Estimates for ideal, clean interfaces

With surrogate r2SCAN+rVV10, we obtain for Ta(100) deposited on SrPd$_{2}$(110) a work of separation per unit area of 3.56 J/m².
Calculations on Zn(10$\bar{1}$0) deposited on ZrTe(10$\bar{1}$1) with surrogate r2SCAN+rVV10 yield a work of separation per unit area of 1.88 J/m².
With surrogate r2SCAN+rVV10, we obtain for RuAl(110) in contact with Si$_{2}$N$_{2}$O(010) (remark: this method failed its lab check) an interface separation energy of 2.3 J/m².
With surrogate r2SCAN+rVV10, we obtain for C2/m CuAl(10-1) on I-42m Cu2ZnGeS4(110) (remark: this method failed a lab check: work of separation) a work of separation per unit area of 1.21 J/m².
Calculations on P63/mmc BaAgP(0001) on P-3m1 BaMg2P2(0001) with surrogate r2SCAN+rVV10 yield a work of separation per unit area of 0.75 J/m².
Calculations on ZrN(100) deposited on MgSiN$_{2}$(100) with surrogate r2SCAN+rVV10 (remark: this method failed a lab check: work of separation) yield a work of separation per unit area of 1.83 J/m².
Calculations on LuS(100) deposited on BeSe(100) with surrogate r2SCAN+rVV10 (remark: this method failed a lab check: work of separation) yield a work of separation per unit area of 1.17 J/m².
With surrogate r2SCAN+rVV10, we obtain for OsAl$_{2}$(101) deposited on RuTe$_{2}$(110) a work of separation per unit area of 2.33 J/m².
Calculations on Im-3m Li(111) on C2/m Lu2Si2O7(010) with surrogate r2SCAN+rVV10 (remark: this method failed a lab check: work of separation) yield a work of separation per unit area of 1.51 J/m².
Calculations on the Nb(110) (Im-3m)/K2PtCl6(100) (Fm-3m) interface with surrogate r2SCAN+rVV10 (remark: this method failed a lab check: work of separation) yield a work of separation per unit area of 0.83 J/m².
With surrogate r2SCAN+rVV10, we obtain for SrAg$_{5}$(10$\bar{1}$0) deposited on V$_{2}$AlC(10$\bar{1}$0) a work of separation per unit area of 1.48 J/m².
With surrogate r2SCAN+rVV10, we obtain for SrMg$_{2}$Bi$_{2}$(0001) deposited on In$_{4}$Sn$_{3}$O$_{12}$(001) a work of separation per unit area of 1.92 J/m².
With surrogate r2SCAN+rVV10, we obtain for TiAl(110) deposited on V$_{3}$B$_{2}$(110) a work of separation per unit area of 4.5 J/m².
With surrogate r2SCAN+rVV10, we obtain for LaCuO$_{2}$(01$\bar{1}$2) deposited on Ca$_{4}$As$_{2}$O(001) a work of separation per unit area of 0.79 J/m².
Calculations on Pm-3m CoAl(110) on P213 PdGa(110) with surrogate r2SCAN+rVV10 yield a work of separation per unit area of 3.23 J/m².
With surrogate r2SCAN+rVV10, we obtain for CaZn$_{2}$As$_{2}$(10$\bar{1}$1) deposited on AlGaN$_{2}$(010) [wurtzite (10-10)] a work of separation per unit area of 1.19 J/m².